# Surrogate-model predictions for known or invented materials

ZnBaF4 [I4/mcm] by ML-r2SCAN meta-GGA → mean phonon frequency 213 cm-1
trigonal O [P3_121] by ML-r2SCAN+rVV10 → mean phonon frequency 521 cm-1
triclinic Hf2Cr2O7 [P1] by ML-r2SCAN+U → mean phonon frequency 384 cm-1
NaPdSbSe4 [I4/mcm] by ML-r2SCAN meta-GGA → mean phonon frequency 132 cm-1
tetragonal KTcO4 [I4_1/a] by ML-r2SCAN meta-GGA → mean phonon frequency 360 cm-1
UO2(SO4) [P-1] by ML-r2SCAN+rVV10 → mean phonon frequency 457 cm-1
hexagonal Mg2Zn4B2As3N3 [P6_3/mmc] by ML-r2SCAN meta-GGA → mean phonon frequency 340 cm-1
cubic LiBaIrH6 [F-43m] by ML-r2SCAN meta-GGA → mean phonon frequency 798 cm-1
orthorhombic ScMoO4 [Cmmm] by ML-r2SCAN+U → mean phonon frequency 374 cm-1
triclinic Sc3O5 [P-1] by ML-r2SCAN+U → mean phonon frequency 374 cm-1
monoclinic AsOI [P2_1/c] by ML-r2SCAN+rVV10 → mean phonon frequency 228 cm-1
NaPdAsS4 [I4/mcm] by ML-r2SCAN meta-GGA → mean phonon frequency 207 cm-1